| crystal | symmetry | theory | longitudinal sound velocity [km s⁻¹] |
|---|---|---|---|
| SrBi2Al4O12 | I4/m | ML-r2SCAN | 5.9 |